Values estimated by a neural network (not calculations).

ML-r2SCAN run on NbCaAg6 [Fmmm] finished: solar absorptivity of the opaque material = 37 %
ML-r2SCAN run on Ga₃Ge₂Ir₂Na₂Ti [Pmm2] finished: solar absorptivity of the opaque material = 49 %
ML-r2SCAN run on Hf5ZrInSn2C3 [P3m1] finished: solar absorptivity of the opaque material = 45 %
ML-r2SCAN run on La3P2Sn4 [C2/m] finished: solar absorptivity of the opaque material = 50 %
ML-r2SCAN+rVV10 run on CoCu₄IrTe₁₂ [P2₁/m] finished: solar absorptivity of the opaque material = 41 %
ML-r2SCAN run on TaNiSr₅ intermetallic [P4/mmm] finished: solar absorptivity of the opaque material = 44 %
ML-r2SCAN run on ordered ThGe₀.₇₅Si₀.₂₅ [Pm] finished: solar absorptivity of the opaque material = 46 %
ML-r2SCAN run on ZrIn₈Sn₂ intermetallic [C2/m] finished: solar absorptivity of the opaque material = 23 %